Crystal; Symmetry; Functional; Shear modulus μ [GPa]
SrIn3; Pm-3m; ML-r2SCAN meta-GGA; 22.8
Sc3CoAg2; No. 65; ML-r2SCAN meta-GGA; 37.4
Ba4Tb8Ru12Ir11; P2/m; ML-r2SCAN meta-GGA; 42.1
KCa4Hg2TlC16; C2/m; ML-r2SCAN+rVV10; 46.7
Th5CTe3; Pnma; ML-DFT (PBEsol); 34.2
Al2Ta2FeCoIr2; P-4m2; ML-r2SCAN meta-GGA; 100
Zr12ScMo6Rh; No. 160; ML-r2SCAN meta-GGA; 34.5
Pr3Si2S8Cl; C2/c; ML-r2SCAN meta-GGA; 23.9